FrKCeCl₆ in No. 163 / ML-HSE06 / predicted smallest valence-to-conduction band separation at the same k-point: 3.34 eV
PtIn2Se5 in C2/c / ML-GW (G0W0@r2SCAN) / predicted smallest valence-to-conduction band separation at the same k-point: 1.10 eV
Mn₂(SO₄)₃ in No. 14 / ML-r2SCAN+U / predicted smallest valence-to-conduction band separation at the same k-point: 1.20 eV
Ag(S₂)F in No. 4 / ML-HSE06 / predicted smallest valence-to-conduction band separation at the same k-point: 1.99 eV
SrCaAs₂O₇ in No. 14 / ML-HSE06 / predicted smallest valence-to-conduction band separation at the same k-point: 5.67 eV
BaUSnS₆ in No. 5 / ML-r2SCAN+rVV10 / predicted smallest valence-to-conduction band separation at the same k-point: 1.15 eV
CsErCdO₃ in No. 14 / ML-r2SCAN (remark: 4f levels left out) / predicted smallest valence-to-conduction band separation at the same k-point: 2.71 eV
CdGa₁₈P₁₈S in No. 1 / ML-HSE06 / predicted smallest valence-to-conduction band separation at the same k-point: 2.28 eV
Rb₂ThI₂Br₄ in No. 139 / ML-r2SCAN+rVV10 / predicted smallest valence-to-conduction band separation at the same k-point: 3.98 eV
BaLa₂Te₄ in No. 193 / ML-HSE06 / predicted smallest valence-to-conduction band separation at the same k-point: 1.59 eV
Mg2Al7GaNi2O16 in I-4 / ML-r2SCAN+U / predicted smallest valence-to-conduction band separation at the same k-point: 3.54 eV
Tl₃Mn₂SnF₉ in No. 164 / ML-HSE06 / predicted smallest valence-to-conduction band separation at the same k-point: 3.56 eV
KCaBiTe₃ in No. 143 / ML-r2SCAN / predicted smallest valence-to-conduction band separation at the same k-point: 1.76 eV
Se₁₂H₁₆CuI₄O₄ in No. 14 / ML-r2SCAN+rVV10 / predicted smallest valence-to-conduction band separation at the same k-point: 0.90 eV
K₄W₃O₁₀ in No. 65 / ML-r2SCAN+U / predicted smallest valence-to-conduction band separation at the same k-point: 0.79 eV
BaMgSnWO₆ in No. 160 / ML-r2SCAN / predicted smallest valence-to-conduction band separation at the same k-point: 2.49 eV
BaAg₂GeTe₃S in No. 8 / ML-r2SCAN+rVV10 / predicted smallest valence-to-conduction band separation at the same k-point: 0.44 eV
C22H30N4O2 in P-1 / ML-HSE06 / predicted smallest valence-to-conduction band separation at the same k-point: 3.49 eV
CuCo₃F₈ in No. 12 / ML-HSE06 / predicted smallest valence-to-conduction band separation at the same k-point: 3.23 eV
Mo₈Te₂₃ in No. 13 / ML-r2SCAN+U / predicted smallest valence-to-conduction band separation at the same k-point: 0.60 eV
Ac12TcRuO24 in P4/nmm / ML-HSE06 / predicted smallest valence-to-conduction band separation at the same k-point: 2.01 eV
MgMn₇Al₄Rh₃O₂₁ in No. 2 / ML-r2SCAN+U+rVV10 / predicted smallest valence-to-conduction band separation at the same k-point: 0.79 eV
Li₆InN₃ in No. 62 / ML-GW (G0W0@r2SCAN) / predicted smallest valence-to-conduction band separation at the same k-point: 2.94 eV
C9H14BaKN3O10 in P-1 / ML-HSE06 / predicted smallest valence-to-conduction band separation at the same k-point: 5.84 eV
CsRb₂Sc₃Zn₃S₉ in No. 11 / ML-HSE06 / predicted smallest valence-to-conduction band separation at the same k-point: 2.79 eV
BaSrAl₄Si₄O₁₆ in No. 147 / ML-HSE06 / predicted smallest valence-to-conduction band separation at the same k-point: 6.71 eV
TiTeO₃F₂ in No. 11 / ML-r2SCAN+rVV10 / predicted smallest valence-to-conduction band separation at the same k-point: 3.38 eV
CuGaSeC in No. 9 / ML-HSE06 / predicted smallest valence-to-conduction band separation at the same k-point: 1.35 eV
LiRaInS₃ in No. 63 / ML-vdW-DF3-opt2 / predicted smallest valence-to-conduction band separation at the same k-point: 1.64 eV
clinopyroxene CaCoSi₂O₆ / ML-GW (G0W0@r2SCAN) / predicted smallest valence-to-conduction band separation at the same k-point: 4.50 eV
PbSn3Br8 in R-3m / ML-HSE06 / predicted smallest valence-to-conduction band separation at the same k-point: 2.85 eV
NiVReO7 in P-3 / ML-r2SCAN+U+rVV10 / predicted smallest valence-to-conduction band separation at the same k-point: 2.79 eV